# Estimates from a network trained on simulations (not first-principles results)

[ML-r²SCAN] cubic YAu7 (Fm-3m): solar absorptance αs (opaque) = 28.5 %
[ML-r²SCAN] monoclinic Ti6TaRe2 (C2/m): solar absorptance αs (opaque) = 41.1 %
[ML-r²SCAN] monoclinic Y4MnGaCo4 (C2/c): solar absorptance αs (opaque) = 42.4 %
[ML-r²SCAN] orthorhombic LaLi3Sb2 (Cmcm): solar absorptance αs (opaque) = 60.2 %
[ML-r²SCAN] LuNiSi (Pnma): solar absorptance αs (opaque) = 49.6 %
[ML-r²SCAN] monoclinic La2Pd2Ag (C2/c): solar absorptance αs (opaque) = 44.6 %
[ML-r²SCAN] NbMg4Mo5 (P4/mmm): solar absorptance αs (opaque) = 37.9 %
[ML-r²SCAN] rhombohedral Sc2IrAl3 (R-3m): solar absorptance αs (opaque) = 39.9 %